Values estimated by a neural network for real and hypothetical materials (not first-principles results)

[ML-r2SCAN meta-GGA] amorphous Mo40Al23Ni14Si23 (remark: a learned potential made the glass): formation energy = -0.19 eV/atom
[ML-r2SCAN meta-GGA] rhombohedral LiEuSc3Si8(0001) surface (R-3m, No. 166): work function = 3.08 eV
[ML-r²SCAN+U and HSE06] monoclinic Hf3Ti2O9 (Cm, No. 8): static dielectric constant = 20.9
[ML-r2SCAN meta-GGA] YRh on GaN(0001): interface energy = 0.94 J/m²
[ML-HSE06 with spin–orbit coupling] GaAs0.6875P0.1875Sb0.125/Hg0.0625Zn0.75Cd0.1875S0.25Se0.75 interface, pseudomorphic on GaAs(110) (remark: this method failed a lab check): electron barrier from the first layer into the second = -0.28 eV
[ML-r²SCAN+rVV10] CdSe (P63mc), Cd and Se on each other's sites, charge: 0: energy to exchange two nearby atoms = 5.31 eV
[an ML model of a dielectric-dependent hybrid with spin–orbit coupling] AgNbO3/La0.5Y0.5LuO3 interface, pseudomorphic on Ba0.5Ca0.5SnO3(001) (remark: this method failed a lab check): electron barrier from the first layer into the second = 3.93 eV
[ML-r²SCAN+rVV10] monoclinic Ba2HgBiP (P21/m, No. 11) (remark: without LO-TO splitting): highest zone-center phonon frequency = 319 cm⁻¹
[ML-r²SCAN+U] monoclinic ordered MgW0.5Mo0.5O3 (P21/c, No. 14): estimated band gap = 1.59 eV
[ML-r2SCAN meta-GGA] cubic Ba2HfSnO6 (Fm-3m, No. 225): electronic permittivity = 4.17
[an ML model of a dielectric-dependent hybrid with spin–orbit coupling] PbSnO3/PbTiO3 on LaScO3(001) (remark: this method failed a lab check): hole barrier from the first layer into the second = -0.53 eV
[ML-r²SCAN+rVV10] amorphous Ti49W25Si14Nb12 oxide (remark: a learned potential made the glass): density = 4.30 g/cm³
[ML-r²SCAN with HSE06 band edges] tetragonal DyBi2O4I (P4/mmm, No. 123), Se_I (remark: further charges may be stable; 4f levels left out): transition level above valence band (0/-1) = 0.85 eV
[an ML model of a learned potential] Ge12As15Te73 glass: density = 5.40 g/cm³
[ML-HSE06 hybrid DFT] tetragonal LiZnTaO4(001) surface (P4322, No. 95), from the bulk band edges: ionization potential = 7.75 eV
[ML-r2SCAN meta-GGA] tetragonal BaNi11(110) surface (I41/amd, No. 141): work function = 3.33 eV
[ML-r²SCAN+rVV10] 51SiO2·49GeO2 glass (remark: a learned potential made the glass): density = 2.91 g/cm³
[ML-r²SCAN+rVV10] 39.9In2O3·33.6ZnO·26.6WO3 glass (remark: a learned potential made the glass): Young's modulus = 89 GPa
[ML-r2SCAN meta-GGA] SiO2 (P42/mnm), (201) surface: ionization potential = 8.08 eV
[ML-HSE06 with spin–orbit coupling] GaN/Mg0.125Cd0.125Zn0.75O interface, pseudomorphic on GaN(0001) (remark: this method failed a lab check): hole barrier from the first layer into the second = -0.05 eV
[ML-HSE06 hybrid DFT] Tm16Sc3In3Co2 (R-3m) (remark: 4f levels left out): estimated band gap = 0.00 eV
[ML-HSE06 hybrid DFT] rhombohedral Sr3Ta4O12F2 (R-3m, No. 166): electronic permittivity = 3.87
[ML-HSE06 hybrid DFT] orthorhombic K2NiSe2 (Immm, No. 71), Rh_Se (remark: further charges may be stable): transition level above valence band (0/-1) = 1.56 eV
[ML-r²SCAN+rVV10] cubic ordered AlSb0.75As0.25(100) surface (P-43m, No. 215), from the bulk band edges: ionization potential = 5.33 eV